Estimates for ideal, clean interfaces

CoAl(110) on HfC(001) (rock salt structure) by ML-r²SCAN+rVV10 (remark: this method has passed no lab check, and failed one on pairs that react) -> work of separation 2.7 J/m²
I4/mmm indium (001) on a Fddd scandium(III) telluride (001) substrate by ML-r²SCAN+rVV10 (remark: this method failed a lab check: work of separation) -> work of separation 0.5 J/m²
Pm-3m PrMg(110) on R-3c Ga2O3(01-12) by ML-r²SCAN+rVV10 (remark: this method failed a lab check: work of separation) -> work of separation 2.4 J/m²
Cmcm zirconium disilicide (001) on a Pm3̄m TiRe (111) substrate by ML-r²SCAN+rVV10 -> work of separation 4.3 J/m²
Al(001) on C-ended WC(0001) (tungsten carbide structure) by ML-r²SCAN+rVV10 (remark: this method has passed no lab check, and failed one on pairs that react) -> work of separation 5.7 J/m²
P63/mmc AlTi4N3(0001) on F-43m CdSe(100) by ML-r²SCAN+rVV10 (remark: this method failed a lab check: work of separation) -> work of separation 2.7 J/m²
P-3m1 MgBr2(0001) on P213 RuSi(100) by ML-r²SCAN+rVV10 -> work of separation 0.4 J/m²
Cu₃Au (111) coating on thorium dioxide (111) by ML-r²SCAN+rVV10 (remark: this method failed a lab check: a work of adhesion's change between two substrates) -> work of separation 0.9 J/m²
P3̄m1 platinum diselenide (0001) on an I4̄ trinickel phosphide (100) substrate by ML-r²SCAN+rVV10 -> work of separation 1.4 J/m²
P6₃/mmc cobalt (101̄0) on a P2₁/m hafnium tritelluride (001) substrate by ML-r²SCAN+rVV10 -> work of separation 1.3 J/m²
P-421m BaSe3(001) on Fm-3m Li3Sb(100) by ML-r²SCAN+rVV10 -> work of separation 1 J/m²
I4/mmm diplatinum silicide (101) on a Cmcm Pd₃Te₂ (021) substrate by ML-r²SCAN+rVV10 -> work of separation 2.3 J/m²
Pmn2₁ silver thiophosphate (100) on a Pnma tin monosulfide (100) substrate by ML-r²SCAN+rVV10 -> work of separation 0.4 J/m²
Fm-3m Fe3Al(100) on Fm-3m NbC(100) by ML-r²SCAN+rVV10 -> work of separation 3.6 J/m²
C2/m titanium monoxide (001) on a Pm3̄m ruthenium aluminide (110) substrate by ML-r²SCAN+rVV10 -> work of separation 3.3 J/m²
Pnnm Pd₂B (110) on a P3̄m1 SrMg₂Bi₂ (101̄1) substrate by ML-r²SCAN+rVV10 (remark: this method failed a lab check: work of separation) -> work of separation 1.5 J/m²
P-62m Pt2Ge(10-11) on P21/m Nb2Se3(10-1) by ML-r²SCAN+rVV10 -> work of separation 1.2 J/m²
Im3̄m sodium (100) on a Pnma dicalcium germanide (100) substrate by ML-r²SCAN+rVV10 (remark: this method failed a lab check: work of separation) -> work of separation 0.6 J/m²
molybdenum (110) coating on V-terminated vanadium diboride (0001) by ML-r²SCAN+rVV10 (remark: this method has passed no lab check, and failed one on pairs that react) -> work of separation 6.1 J/m²
P-3m1 Sc2C(0001) on P63/mmc V2AlC(10-10) by ML-r²SCAN+rVV10 -> work of separation 2.2 J/m²
Pm3̄n Nb₃Pt (110) on a Fm3̄m ytterbium (100) substrate by ML-r²SCAN+rVV10 -> work of separation 3.1 J/m²
Fm3̄m silver (111) on a Pm3̄m scandium trialuminide (100) substrate by ML-r²SCAN+rVV10 -> work of separation 2.3 J/m²
Fm3̄m iridium (100) on an I4̄ zinc indium telluride (100) substrate by ML-r²SCAN+rVV10 (remark: this method failed a lab check: work of separation) -> work of separation 2.6 J/m²
Pm3̄m TiRe (110) on an Ia3̄ thulium oxide (110) substrate by ML-r²SCAN+rVV10 (remark: this method failed a lab check: work of separation) -> work of separation 2.3 J/m²